Machine-learning estimates, not calculations

| formula | theory | remark | result |
|---|---|---|---|
| I41/amd WB(001) on F-43m ZnS(110) | ML-r2SCAN+rVV10 | this method failed a lab check: work of separation | interface separation energy 1.1 J m⁻² |
| PbSe (100) covered by BiSe2 (10-1) | ML-r2SCAN+rVV10 | - | interface separation energy 0.5 J m⁻² |
| Pt3Sn (111) coating on YPO4 (100) | ML-r2SCAN+rVV10 | this method failed a lab check: a work of adhesion's change between two substrates | work of interfacial separation per unit area 0.7 J m⁻² |
| Pm-3n Nb3Ge(110) on P3221 SiO2(10-10) | ML-r2SCAN+rVV10 | this method failed a lab check: work of separation | interface separation energy 3.2 J m⁻² |